According to ML-r²SCAN+rVV10, amorphous Ga23Si20Te57 (remark: a learned potential made the glass) has a density (d) of 4.75 g cm⁻³.
At the ML-r²SCAN+U level, NaYMnWO6 [P2_1] shows a modulus of rigidity of 60 GPa.
According to ML-HSE06 with spin–orbit coupling, a Cd0.6875Zn0.3125Se/In0.4375Al0.1875Ga0.375As heterostructure, coherently strained to (001)-oriented GaAs (remark: this method failed a lab check) has an Ec(second layer) - Ec(first layer) of 0.30 eV.
At the ML-DD-RSH-CAM level, a Si atom occupying a N lattice site in L-Mg2NF (remark: further charges may be stable) shows a (+/0) CTL above the VBM of 2.50 eV.
According to ML-r²SCAN with HSE06 band edges, PtSn4/Ga2AsSb (110) (remark: this method failed a lab check) has a φBn of 0.25 eV.
At the ML-HSE06 with spin–orbit coupling level, a GaAs/Mg0.375Cd0.625S heterostructure, coherently strained to (110)-oriented GaAs (remark: this method failed a lab check) shows an Ev(first layer) - Ev(second layer) of 1.76 eV.
According to an ML model of the study of adsorption in HSE06+D4 (starting from r²SCAN's structures), the (001) surface of Sr4HfTi2O10 [P21] has an adsorption energy E_ads of CO calculated using HSE06 with the D4 dispersion correction of -0.81 eV.
At the ML-r²SCAN level, the (110) surface of Ni4IrCu4 [I-43d] shows an electron work function of 4.75 eV.